Source of all values: a machine-learned model estimating the named method's output, not calculations or measurements. Some random noise has been added.

Estimated r2SCAN meta-GGA predicts the relaxed separation work for Re-terminated ReB2(0001) (rhenium diboride structure) covered first with magnesium at an areal density of 10.8 nm^-2 and then with RuAl(110) (remark: not checked against measurements) to be 2.7 J m-2.
If estimated r2SCAN meta-GGA is used for the Ag(111)-on-TiN(110) (rock salt structure) interface carrying aluminum impurities at 8.6e14 cm⁻² (remark: not checked against measurements), the resulting relaxed work of adhesion is 2.0 J m-2.
Entry for the Nb(110)-on-ZrO2(100) (polar orthorhombic hafnia structure) interface carrying manganese at a dose of 2.6e14 cm^-2 (remark: not checked against measurements): estimated r2SCAN meta-GGA relaxed work of separation (cost per unit area of detaching the film, with the impurity on the more favourable face) = 1.92 J m-2.
For a system consisting of the Ir(111)/HfO2(101) (tetragonal zirconia structure) junction incorporating 6.7 zirconium atoms per square nanometre (remark: not checked against measurements), the estimated r2SCAN meta-GGA work of separation after relaxation is about 1.50 J m-2.
